Machine-learning estimates, not calculations

Task: estimate the estimated r2SCAN+rVV10 result for Hf3AlN(001) (Cmcm) grown on Bi(01-12) (R-3m).
Answer: ideal work of separation 2.12 J m⁻²

Q: What does estimated r2SCAN+rVV10 give for the CuAu(101)/TaN-terminated Ta2N(−12−11) (ε-Fe2N type) interface (remark: this method has passed no lab check, and failed one on pairs that react)?
A: The ideal work of separation is 3.12 J m⁻².

Task: estimate the estimated r2SCAN+rVV10 result for HoHg(111) (Pm-3m) grown on HfPdSn(100) (F-43m) (remark: this method failed a lab check: work of separation).
Answer: ideal work of separation 2.58 J m⁻²

Q: What does estimated r2SCAN+rVV10 give for Mo(100) (Im-3m) grown on Pb(111) (Fm-3m)?
A: The ideal work of separation is 2.71 J m⁻².

Task: estimate the estimated r2SCAN+rVV10 result for the Ce(001)/GeO2(100) (rutile structure) interface (remark: this method failed a lab check: a work of adhesion's change between two substrates).
Answer: ideal work of separation 4.19 J m⁻²

Q: What does estimated r2SCAN+rVV10 give for NaScO2(0001) (R-3m) grown on Mg2PN3(100) (Cmc2_1)?
A: The ideal work of separation is 1.17 J m⁻².

Q: What does estimated r2SCAN+rVV10 give for AlB2(10-11) (P6/mmm) grown on VH2(111) (Fm-3m)?
A: The ideal work of separation is 2.3 J m⁻².

Task: estimate the estimated r2SCAN+rVV10 result for Ti(0001) (P6_3/mmc) grown on HfRu(110) (Pm-3m).
Answer: ideal work of separation 4.77 J m⁻²

Task: estimate the estimated r2SCAN+rVV10 result for Hf5Al3N(0001) (P6_3/mcm) grown on HfTe2(0001) (P-3m1).
Answer: ideal work of separation 1.33 J m⁻²

Q: What does estimated r2SCAN+rVV10 give for Fd-3m LaRu2(100) on Cmc21 SrBi2Ta2O9(100) (remark: this method failed a lab check: work of separation)?
A: The ideal work of separation is 2.74 J m⁻².

Task: estimate the estimated r2SCAN+rVV10 result for Pm-3m TiRu(110) on C2/m NbSb2(20-1).
Answer: ideal work of separation 3.05 J m⁻²

Task: estimate the estimated r2SCAN+rVV10 result for Ti3AlC2(0001) (P6_3/mmc) grown on SiC(110) (F-43m) (remark: this method failed a lab check: work of separation).
Answer: ideal work of separation 4.53 J m⁻²

Task: estimate the estimated r2SCAN+rVV10 result for ZrS2(0001) (P-3m1) grown on SiC(111)B (F-43m).
Answer: ideal work of separation 0.84 J m⁻²

Task: estimate the estimated r2SCAN+rVV10 result for the Au(111)/NiSi2(111) (fluorite type) interface (remark: this method has passed no lab check, and failed one on pairs that react).
Answer: ideal work of separation 2.3 J m⁻²

Task: estimate the estimated r2SCAN+rVV10 result for CaSnO3(0001) (R-3) grown on HfS2(0001) (P-3m1).
Answer: ideal work of separation 0.39 J m⁻²

Task: estimate the estimated r2SCAN+rVV10 result for PdCoO2(0001) (R-3m) grown on Nb5Si3(101) (I4/mcm).
Answer: ideal work of separation 5.35 J m⁻²

Task: estimate the estimated r2SCAN+rVV10 result for HgIn(11-20) (R-3m) grown on PtGe(101) (Pnma).
Answer: ideal work of separation 1.83 J m⁻²

Q: What does estimated r2SCAN+rVV10 give for P63/mmc Pt2B(10-10) on P-31c Ti3O(0001)?
A: The ideal work of separation is 5.57 J m⁻².

Q: What does estimated r2SCAN+rVV10 give for HfO2(001) (P4_2/nmc) grown on AgInSe2(110) (I-42d)?
A: The ideal work of separation is 0.53 J m⁻².

Task: estimate the estimated r2SCAN+rVV10 result for La2BiO2(101) (I4/mmm) grown on YbIn(110) (Pm-3m).
Answer: ideal work of separation 1.5 J m⁻²

Q: What does estimated r2SCAN+rVV10 give for Ti(0001) (P6_3/mmc) grown on LaPd3(100) (Pm-3m)?
A: The ideal work of separation is 4.63 J m⁻².

Task: estimate the estimated r2SCAN+rVV10 result for SrZrO3(010) (Pnma) grown on Mg3NF3(100) (Pm-3m).
Answer: ideal work of separation 2.56 J m⁻²

Task: estimate the estimated r2SCAN+rVV10 result for Lu(10-10) (P6_3/mmc) grown on Al(100) (Fm-3m).
Answer: ideal work of separation 2.85 J m⁻²

Task: estimate the estimated r2SCAN+rVV10 result for Ti3AlN(110) (Pm-3m) grown on NbIr(100) (P4/mmm).
Answer: ideal work of separation 5.67 J m⁻²

Task: estimate the estimated r2SCAN+rVV10 result for P-6m2 WN(10-10) on P4/nmm CaHCl(001) (remark: this method failed a lab check: work of separation).
Answer: ideal work of separation 0.34 J m⁻²

Q: What does estimated r2SCAN+rVV10 give for Nb5Si3(100) (I4/mcm) grown on SnTe(100) (Fm-3m) (remark: this method failed a lab check: work of separation)?
A: The ideal work of separation is 2.24 J m⁻².

Task: estimate the estimated r2SCAN+rVV10 result for I41/amd HfSiO4(110) on C2/c LaNbO4(010).
Answer: ideal work of separation 1.15 J m⁻²

Q: What does estimated r2SCAN+rVV10 give for K2PdCl4(100) (P4/mmm) grown on NaYS2(0001) (R-3m)?
A: The ideal work of separation is 0.72 J m⁻².

Task: estimate the estimated r2SCAN+rVV10 result for ScGe(001) (Cmcm) grown on Al(111) (Fm-3m).
Answer: ideal work of separation 1.85 J m⁻²

Task: estimate the estimated r2SCAN+rVV10 result for P63/mmc Co(10-10) on Fm-3m LaSe(100).
Answer: ideal work of separation 2.15 J m⁻²

Task: estimate the estimated r2SCAN+rVV10 result for Nb2GaC(0001) (P6_3/mmc) grown on MoS2(0001) (R3m) (remark: this method failed a lab check: work of separation).
Answer: ideal work of separation 2.37 J m⁻²

Q: What does estimated r2SCAN+rVV10 give for Li(100) (Im-3m) grown on LuMg(111) (Pm-3m)?
A: The ideal work of separation is 1.47 J m⁻².